Compound, Symmetry, Case, Method, RPBE ΔE_ads(*H) [eV]
Ba4Mn3ZnSb8, I4/mmm, (112) surface, ML-RPBE, 0.0